Predictions of a model fitted to DFT for possibly hypothetical materials

| crystal | functional | remark | result |
|---|---|---|---|
| Sc-Al-O-N glass (cation ratio Sc:Al = 55:45, N/(N+O) = 0.24) | ML-DFT-r2SCAN | a learned potential made the glass | predicted electronic gap counting tail states 3.1 eV |
| Si-Sr-Al-O-N glass (cation ratio Si:Sr:Al = 67:26:7, N/(N+O) = 0.21) | ML-DFT-r2SCAN | a learned potential made the glass | predicted electronic gap counting tail states 3.5 eV |
| Ge-Mg-Ta-O-N glass (cation ratio Ge:Mg:Ta = 56:33:11, N/(N+O) = 0.31) | ML-DFT-HSE06 | a learned potential made the glass | predicted electronic gap counting tail states 3.7 eV |
| MgYTaO$_{x}$ glass (Mg:Y:Ta = 84:12:4) | ML-DFT-HSE06 | a learned potential made the glass | predicted electronic gap counting tail states 4.5 eV |
| AlYSiO$_{x}$ glass (Al:Y:Si = 48:29:23) | ML-DFT-r2SCAN | a learned potential made the glass | predicted electronic gap counting tail states 4.4 eV |
| amorphous Sr65Si32Ti3 oxynitride with 11% N | ML-DFT-r2SCAN | a learned potential made the glass | predicted electronic gap counting tail states 3.0 eV |
| SrSiMgO$_{x}$ glass (Sr:Si:Mg = 66:21:13) | ML-DFT-r2SCAN | a learned potential made the glass | predicted electronic gap counting tail states 3.5 eV |
| SiTaYO$_{x}$ glass (Si:Ta:Y = 46:29:25) | ML-DFT-HSE06 | a learned potential made the glass | predicted electronic gap counting tail states 5.2 eV |
| Ga–As–Sb–Se glass (14 at.% Ga, 23 at.% As, 12 at.% Sb and 51 at.% Se) | ML-DFT-HSE06 | a learned potential made the glass | predicted band gap excluding tail states 2.0 eV |
| Si-Ta-O-N glass (cation ratio Si:Ta = 68:32, N/(N+O) = 0.3) | ML-DFT-HSE06 | a learned potential made the glass | predicted electronic gap counting tail states 3.3 eV |
| Si-Y-O-N glass (cation ratio Si:Y = 92:8, N/(N+O) = 0.32) | ML-DFT-HSE06 | a learned potential made the glass | predicted electronic gap counting tail states 4.6 eV |
| Ga–Ge–Se glass (14 at.% Ga, 34 at.% Ge and 52 at.% Se) | ML-DFT-HSE06 | a learned potential made the glass | predicted band gap excluding tail states 2.0 eV |
| amorphous As38Y34Al28 oxide | ML-DFT-HSE06 | a learned potential made the glass | predicted electronic gap counting tail states 5.0 eV |
| SiLaMgO$_{x}$ glass (Si:La:Mg = 82:11:7) | ML-DFT-r2SCAN | a learned potential made the glass | predicted electronic gap counting tail states 4.5 eV |
| amorphous Sb70Ti20Y10 oxide | ML-DFT-r2SCAN | a learned potential made the glass | predicted electronic gap counting tail states 2.7 eV |
| amorphous As20Si16Se28Te36 | ML-r2SCAN+D3 | a learned potential made the glass | predicted band gap excluding tail states 1.4 eV |
| Ge–Si–Se glass (6 at.% Ge, 7 at.% Si and 87 at.% Se) | ML-DFT-HSE06 | a learned potential made the glass | predicted band gap excluding tail states 2.4 eV |
| amorphous As26Sb35Ge22Te17 | ML-DFT-HSE06 | a learned potential made the glass | predicted band gap excluding tail states 1.3 eV |
| Ge–As–Te–Se glass (13 at.% Ge, 5 at.% As, 28 at.% Te and 54 at.% Se) | ML-DFT-HSE06 | a learned potential made the glass | predicted band gap excluding tail states 1.8 eV |
| Si–Sb–S glass (7 at.% Si, 8 at.% Sb and 85 at.% S) | ML-r2SCAN+D3 | a learned potential made the glass | predicted band gap excluding tail states 2.1 eV |
| Ge–Si–Se glass (32 at.% Ge, 10 at.% Si and 58 at.% Se) | ML-DFT-HSE06 | a learned potential made the glass | predicted band gap excluding tail states 2.2 eV |
| Ge–Si–S glass (42 at.% Ge, 5 at.% Si and 53 at.% S) | ML-DFT-HSE06 | a learned potential made the glass | predicted band gap excluding tail states 2.3 eV |
| Si–Sb–Te–S glass (13 at.% Si, 8 at.% Sb, 6 at.% Te and 73 at.% S) | ML-r2SCAN+D3 | a learned potential made the glass | predicted band gap excluding tail states 1.8 eV |
| non-crystalline Ta$_{16.38}$Si$_{8.82}$Al$_{5.35}$Ti$_{0.94}$O$_{68.5}$ | ML-DFT-HSE06 | a learned potential made the glass | predicted electronic gap counting tail states 4.7 eV |